Machine-learning estimates, not calculations

* zinc-blende BN, complex of a single Sb atom replacing B and Ca occupying one B site at nearest-neighbour separation: surrogate HSE06 (remark: shallow levels aren't counted) transition level above valence band (+1/0) 4.36 eV
* β-Ga2O3, Be_Ga-Sr_Ga complex: surrogate HSE06 (remark: shallow levels aren't counted) transition level above valence band (-1/-2) 1.91 eV
* HfZrO4 in Pc, F substituting for O paired with Si substituting for Hf, an ordered alloy: estimated HSE06 binding energy (positive if they attract) (F_O(-1) + Si_Hf(-2) + 2 e⁻ → F_O–Si_Hf(-5)) 1.11 eV
* HfO2 in Pca21, Li on Hf's site next to Ti on Hf's site: ML-HSE06 binding energy (positive if they attract) (Li_Hf(-3) + Ti_Hf(-2) → Li_Hf–Ti_Hf(-5)) -0.84 eV
* diamond cubic Si in Fd-3m, interstitial Cl next to interstitial Mn: surrogate HSE06 binding energy with pair and constituents neutral 1.31 eV
* monoclinic ZrO2, As on O's site next to interstitial Li: ML-estimated HSE06 complex binding energy with E_F at the conduction band's bottom 0.33 eV
* diamond (C), Se_C-Si_C complex: surrogate HSE06 (remark: shallow levels aren't counted) transition level above valence band (+2/+1) 2.54 eV
* zinc-blende GaP, Si(P) diffusing via V(P) [-2]: ML-estimated HSE06 energy barrier for diffusion (excluding formation) 2.91 eV
* ZrSiO4 in I41/amd, Be_Si-V_O complex: ML-predicted HSE06 (remark: shallow levels aren't counted) ε(0/-2) − E_V 4.87 eV
* fluorite-type NiSi2, Ge_Si–V_Si complex: ML-estimated r2SCAN kinetic barrier to long-range diffusion 1.6 eV
* 3C-SiC, Sb atom occupying a C site next to an extra, interstitial Na atom: ML-predicted HSE06 binding energy associated with Sb_C(+1) + Na_i(+1) → Sb_C–Na_i(+2) -0.18 eV
* zinc-blende ZnS, Li_Zn-O_i complex: ML-estimated HSE06 neutral binding energy 1.27 eV
* In2O3, -3 state of Sb_In with a neighbouring V_In, bixbyite: ML-HSE06 migration enthalpy 2.24 eV
* hexagonal La2O3, P on O's site next to a vacancy of O: ML-predicted HSE06 binding energy of the complex formed via P_O(+5) + v_O(+2) → P_O–v_O(+7) -0.8 eV
* wurtzite ZnO, Hf in place of one Zn atom paired with N in place of one O atom: ML-predicted HSE06 energy released by the reaction Hf_Zn(+2) + N_O(0) → Hf_Zn–N_O(+2) 0.15 eV
* orthorhombic YF3, Sr interstitial in charge state +2: ML-r2SCAN rate-limiting migration barrier 1.52 eV
* zinc-blende InP, first-neighbour pair formed by the F_P substitutional defect and a single Ti atom replacing In: ML-estimated HSE06 (remark: shallow levels aren't counted) +3/+2 ionization level above the VBM 0.36 eV
* wurtzite AlN in P63mc, Mn_Al-Mo_Al pair: surrogate HSE06 binding energy (positive if they attract) (Mn_Al(-1) + Mo_Al(-1) → Mn_Al–Mo_Al(-2)) -0.04 eV
* anatase TiO2, La at a Ti site next to a H atom at an interstitial site: surrogate HSE06 stabilization energy of the pair in La_Ti(0) + H_i(+1) → La_Ti–H_i(+1) 0.02 eV
* InGaZnO4 in P2/m, complex of Na at an In site and a H interstitial, an ordered alloy: ML-predicted HSE06 binding energy of the -1 complex 1.36 eV
* SnO, H_int in charge state -1, tetragonal: ML-estimated r2SCAN migration barrier 0.57 eV
* zinc-blende AlAs, substitutional In on the Al sublattice paired with a Ni interstitial: estimated HSE06 binding energy (Fermi level at the valence band's top) 0.05 eV
* YOF, mobile interstitial W [+2], rhombohedral: ML-estimated r2SCAN long-range migration barrier 1.68 eV
* rutile GeO2, Br on interstitial sites in the -1 charge state: ML-estimated r2SCAN migration energy 0.4 eV
* bixbyite Y2O3, C_Y-Na_Y complex: surrogate HSE06 (remark: shallow levels aren't counted) transition level above valence band (0/-1) 1.36 eV
* Si2N2O in Cmc21, Ga_N-La_Si pair: ML-estimated HSE06 binding energy (positive if they attract) (Ga_N(-1) + La_Si(-1) → Ga_N–La_Si(-2)) -0.27 eV
* 2H-tungsten diselenide, vanadium in an interstitial position neighboring calcium incorporated on the tungsten sublattice: ML-predicted DFT-HSE06 binding energy (positive if they attract) (Fermi level at the valence band's top) 1.14 eV
* bulk 2H-MoS2, nearest-neighbor pair of a Li_i interstitial and substitutional O on the S sublattice: ML-estimated HSE06 binding energy for E_F pinned at the valence band's top 0.09 eV
* rock-salt MgO, missing Mg atom beside Re at a Mg site: ML-predicted HSE06 (remark: shallow levels aren't counted) location of ε(+2/+1) above the valence band edge 0.08 eV
* α-Al2O3, Sr substituting for Al directly beside Te substituting for O: ML-predicted HSE06 complex binding energy for total charge +3 3.45 eV
* hafnon, HfSiO4, Ge on Si's site next to Na on Hf's site: estimated HSE06 binding energy (positive if they attract) (Ge_Si(0) + Na_Hf(0) → Ge_Si–Na_Hf(0)) 0.25 eV
* wurtzite GaN, P on N's site next to interstitial Fe: ML-HSE06 energy gain upon P_N(0) + Fe_i(+2) → P_N–Fe_i(+2) 0.5 eV